Surrogate-model predictions

We ran ML-estimated r²SCAN+rVV10 on a TiH2(101)/Fe2B(101) junction and found that its work of separation is 3.39 J/m².
When P21/m Ta2Se3(10-1) on P63/mmc Tl(10-11) is calculated with ML-estimated r²SCAN+rVV10, the work of separation is 0.61 J/m².
We ran ML-estimated r²SCAN+rVV10 on Fm-3m Rh2P(100) on P21212 Pd7Se4(010) and found that its work of separation is 2.73 J/m².
When Li2O(111) covered by Au(111) is calculated with ML-estimated r²SCAN+rVV10 (remark: this method failed a lab check: a work of adhesion's change between two substrates), the work of separation is 0.64 J/m².
When P21/m TaSe3(001) on R-3m NaTlO2(10-14) is calculated with ML-estimated r²SCAN+rVV10 (remark: this method failed a lab check: work of separation), the work of separation is 0.35 J/m².
When a Pt(100)/CuAlS2(110) junction is calculated with ML-estimated r²SCAN+rVV10 (remark: this method failed a lab check: work of separation), the work of separation is 2.05 J/m².
We ran ML-estimated r²SCAN+rVV10 on an In(001)/NbRh3(100) junction and found that its work of separation is 3.38 J/m².
When a Cu3Sn(001)/Ge4As2Te7(0001) junction is calculated with ML-estimated r²SCAN+rVV10 (remark: this method failed a lab check: work of separation), the work of separation is 0.5 J/m².
When a MnPt(001)/TiN(100) junction is calculated with ML-estimated r²SCAN+rVV10, the work of separation is 2.35 J/m².
When an AuZn(111)/Na3As(0001) junction is calculated with ML-estimated r²SCAN+rVV10 (remark: this method failed a lab check: work of separation), the work of separation is 1.47 J/m².
We ran ML-estimated r²SCAN+rVV10 on Ima2 Ca2Ga2O5(010) on Fm-3m NaF(100) and found that its work of separation is 0.52 J/m².
We ran ML-estimated r²SCAN+rVV10 on a tetragonal YSi2(103)/Zr(10-10) junction and found that its work of separation is 2.99 J/m².
We ran ML-estimated r²SCAN+rVV10 on an Al(100)/BaBr2(100) junction (remark: this method failed a lab check: work of separation) and found that its work of separation is 0.28 J/m².
We ran ML-estimated r²SCAN+rVV10 on I4/mmm TiAl3(112) on I41/amd ScPO4(110) (remark: this method failed a lab check: work of separation) and found that its work of separation is 0.83 J/m².
When a NbRuSb(100)/AlSb(100) junction is calculated with ML-estimated r²SCAN+rVV10, the work of separation is 2.25 J/m².
We ran ML-estimated r²SCAN+rVV10 on a Fe3Al(110)/TlBr(110) junction (remark: this method failed a lab check: work of separation) and found that its work of separation is 0.94 J/m².
We ran ML-estimated r²SCAN+rVV10 on an Au(111)/Pd(111) junction and found that its work of separation is 2.92 J/m².
We ran ML-estimated r²SCAN+rVV10 on a Ti8C5(01-12)/ZnCl2(010) junction (remark: this method failed a lab check: work of separation) and found that its work of separation is 1.56 J/m².
We ran ML-estimated r²SCAN+rVV10 on Fm-3m PbTe(100) on Fd-3m C(111) and found that its work of separation is 2.03 J/m².
When a GaSb(100)/CsAu(110) junction is calculated with ML-estimated r²SCAN+rVV10, the work of separation is 0.69 J/m².
When a ScAl3(111)/LiCoO2(0001) junction is calculated with ML-estimated r²SCAN+rVV10 (remark: this method failed a lab check: work of separation), the work of separation is 0.98 J/m².
We ran ML-estimated r²SCAN+rVV10 on a RuAl(110)/MnBi(10-10) junction and found that its work of separation is 2.44 J/m².
We ran ML-estimated r²SCAN+rVV10 on a Ba2NF(10-14)/Bi2OS2(001) junction and found that its work of separation is 0.66 J/m².
When a Cs2S(100)/Si(100) junction is calculated with ML-estimated r²SCAN+rVV10, the work of separation is 0.88 J/m².
When P21/c Ca3WO6(001) on I4/mmm Rb2HgO2(001) is calculated with ML-estimated r²SCAN+rVV10, the work of separation is 0.97 J/m².
We ran ML-estimated r²SCAN+rVV10 on a VIr3(110)/MgCl2(0001) junction (remark: this method failed a lab check: work of separation) and found that its work of separation is 0.39 J/m².
When a MgTiO3(10-14)/SrF2(111) junction is calculated with ML-estimated r²SCAN+rVV10, the work of separation is 0.97 J/m².
We ran ML-estimated r²SCAN+rVV10 on a HfMo2(100)/Mn3Ga(001) junction and found that its work of separation is 4.14 J/m².
We ran ML-estimated r²SCAN+rVV10 on a NbPd3(001)/TbTe(100) junction and found that its work of separation is 2.29 J/m².
When a δ-NbN(100)/Cs(100) junction is calculated with ML-estimated r²SCAN+rVV10, the work of separation is 0.56 J/m².
We ran ML-estimated r²SCAN+rVV10 on an YbSi2(11-21)/In(101) junction and found that its work of separation is 1.16 J/m².
We ran ML-estimated r²SCAN+rVV10 on P63/mmc YCuO2(11-20) on Fdd2 Sr3As4(110) and found that its work of separation is 1.3 J/m².